Estimates for ideal, clean interfaces

{"compound": "orthorhombic AuSn4(110) grown on cubic perovskite KTaO3(110)", "method": "ML-r2SCAN+rVV10", "remark": "this method failed a lab check: work of separation", "work of separation [J/m²]": 0.64}
{"compound": "P63/mmc Hf(10-11) on P-6m2 WN(0001)", "method": "ML-r2SCAN+rVV10", "work of separation [J/m²]": 5.73}
{"compound": "L12 PaIr3(100) grown on face-centered cubic Rh(100)", "method": "ML-r2SCAN+rVV10", "work of separation [J/m²]": 5.03}
{"compound": "CuZn(110) coating on TiB(101)", "method": "ML-r2SCAN+rVV10", "remark": "this method has passed no lab check, and failed one on pairs that react", "work of separation [J/m²]": 3.02}
{"compound": "hexagonal WN(10-10) grown on orthorhombic Nb2C(100)", "method": "ML-r2SCAN+rVV10", "work of separation [J/m²]": 3.16}
{"compound": "tetragonal CoPt(101) grown on InSe(0001) (P6_3/mmc)", "method": "ML-r2SCAN+rVV10", "remark": "this method failed a lab check: work of separation", "work of separation [J/m²]": 0.74}
{"compound": "γ-Ni(100) grown on tetragonal Hf2Si(001)", "method": "ML-r2SCAN+rVV10", "work of separation [J/m²]": 4.66}
{"compound": "tetragonal TaAs(101) grown on tetragonal CoPt(101)", "method": "ML-r2SCAN+rVV10", "work of separation [J/m²]": 3.21}
{"compound": "Pb(001) on BaO-ended BaTiO3(001) (cubic perovskite structure)", "method": "ML-r2SCAN+rVV10", "remark": "this method failed a lab check: a work of adhesion's change between two substrates", "work of separation [J/m²]": 0.4}
{"compound": "monoclinic Pt3Si(10-1) grown on body-centered cubic Li(110)", "method": "ML-r2SCAN+rVV10", "work of separation [J/m²]": 2.86}
{"compound": "WC-type ZrTe(10-11) grown on cubic K2Pt(110)", "method": "ML-r2SCAN+rVV10", "remark": "this method failed a lab check: work of separation", "work of separation [J/m²]": 1.62}
{"compound": "tetragonal WSi2(101) grown on hexagonal BN(0001)", "method": "ML-r2SCAN+rVV10", "remark": "this method failed a lab check: work of separation", "work of separation [J/m²]": 0.37}